WCo2In3Al6Zr6 [R-3m] by ML-DFT (r2SCAN) -> formation enthalpy -0.4 eV/atom